README: all listed values are machine-learned estimates of what the stated method would give and should not be cited as calculations or measurements. Some random noise has been added.

[ML-predicted r2SCAN+rVV10] The relaxed adhesion energy (work per area to split the interface, minimized over which surface keeps the impurity) for the interface between W(110) and B-type pentoxide-type Nb2O5(111) containing an amount of Cl equivalent to 1 ML (remark: this method failed a lab check: a work of adhesion's change between two substrates) is 0.51 J/m².
In ML-predicted r2SCAN+rVV10, the work of separation (relaxed, with the impurity staying on whichever surface gives the lower energy) associated with the CuZn(110)/MgO(110) (rock salt structure) boundary decorated with Mn at 2/3 monolayer coverage (remark: this method failed a lab check: a work of adhesion's change between two substrates) is about 2.3 J/m2.
Method: ML-predicted r2SCAN+rVV10; property: relaxed separation work; structure: Bi(0001) bonded to B-ended ZrB2(0001) (aluminium diboride structure) with 6.2 atoms of P per square nanometre in between (remark: this method has passed no lab check, and failed one on pairs that react); value: 0.86 J/m².
ML-predicted r2SCAN impurity-modified work of separation for the Au(001)/TiSi(110) (FeB structure) junction incorporating Cl at a dose of 1.3e15 cm^-2 (remark: not checked against measurements): 0.1 J/m².
The ML-predicted r2SCAN+rVV10 number for the relaxed work of separation of the CoAl(110)/MgO(001) (rock salt structure) junction incorporating S at an areal density of 1.9 nm^-2 (remark: this method failed a lab check: a work of adhesion's change between two substrates) is about 0.4 J/m2.
Applied to a layer of Ca(111) on a substrate of ScB2(10-11) (aluminium diboride structure) with 4.0 Ti atoms per square nanometre sandwiched between them (remark: not checked against measurements), ML-predicted r2SCAN gives the separation energy per unit area (after relaxation, impurity kept on the side that minimizes the energy) as 1.5 J/m2.
For reference, the ML-predicted r2SCAN relaxed separation work for a film of Tl(0001) on Fe2P-type Pd2Si(0001) with a sheet density of 4.8e14 S atoms per cm² at the interface (remark: not checked against measurements) is about 1.2 J/m2.
Note on a film of In(101) on Ti-ended Mn5Si3-type Ti5Si3(0001) with a sheet density of 8.4e14 B atoms per cm² at the interface (remark: not checked against measurements): relaxed adhesion energy (work per area to split the interface, minimized over which surface keeps the impurity) with ML-predicted r2SCAN is 1.68 J/m2.
Next is a film of TiN(001) on rhombohedral trifluoride-type AlF3(01-12) with 4.2 atoms of Mn per square nanometre at the interface (remark: not checked against measurements), where ML-predicted r2SCAN puts the relaxed interfacial work of separation at 0.9 J/m².
